{"formula": "SrAgSbO4", "sg": "Cmcm", "xc": "ML-HSE06 hybrid DFT", "predicted band gap [eV]": 2.10}